Approximate values: calculated results with some random noise added.

If approximate DFT (r2SCAN) is used for V_Y-mediated Hf_Y diffusion in bixbyite yttrium oxide (Ia3̄, charge state -2), the resulting Em (3D) is about 3.87 eV.
Entry for Cr migration by the interstitial mechanism in SnO (P4/nmm, tetragonal, charge +1, unpaired electrons: 3) (remark: If the spin changes on the way, to 5 unpaired electrons, the barrier in r2SCAN could be as low as 1.24 eV; If the spin changes on the way, to 5 unpaired electrons, the barrier in HSE06 could be as low as 1.06 eV): approximate hybrid DFT (HSE06) migration energy in the (0 0 1) plane = about 1.71 eV.
The approximate hybrid DFT (HSE06) Em (3D) for Cr interstitial migration in rock-salt magnesium oxide (Fm3̄m, charge state +3, unpaired electrons: 3) (remark: 1 of the search's elastic bands or relaxations gave no result, which could hide a lower path; In r2SCAN a form with the displaced host atom further from the guest, or the host further rearranged, lies up to 0.8 eV below the lowest compact form) is 0.71 eV.
For a system consisting of Mg migration by the vacancy mechanism in BAs (F-43m, zinc-blende, on B's site, paired with a vacancy of B, charge -4) (remark: The guest and the vacancy have formal charges of one sign, so they may repel, and be kept together only by the definition; The r2SCAN search in 216 sites also met a path whose top is at only about 3.3 eV; The program warned of excitonic_instability at the lowest form or on the highest hop, so an electronic state may not be the lowest; At the highest saddle the closed shell isn't the lowest electronic state; In r2SCAN a state with 2 unpaired electrons is lower at the lowest form or the saddle, and no path was calculated in it), the approximate DFT (r2SCAN) Em (3D) is about 3.8 eV.
For the Em (3D) for Sn migration by the interstitial mechanism in GaP (F-43m, zinc-blende, charge +2), the approximate hybrid DFT (HSE06) value is 1.61 eV.
For N interstitial migration in bixbyite indium oxide (Ia3̄, charge state +3), the Em (3D) expected from approximate DFT (r2SCAN) is about 0.57 eV.
Our approximate DFT (r2SCAN) estimate of the migration energy in the (1 0 1̄) plane for Sc migration by the vacancy mechanism in TiO2 (I41/amd, anatase, on Ti's site, paired with a vacancy of Ti, charge -5) (remark: The guest and the vacancy have formal charges of one sign, so they may repel, and be kept together only by the definition) is about 1.74 eV.
